{"compound": "BaAu2Si2", "space_group": "P21/c", "system": "neutral Au vacancy (V_Au), in the gold-rich limit", "method": "ML-r2SCAN", "energy of formation [eV]": 1.5}
{"compound": "Pt3Be on HfO2, with 4.5 O/nm² at the interface", "method": "ML-r2SCAN", "remark": "a learned potential made the glass", "unrelaxed W_sep [J/m^2]": 3.2}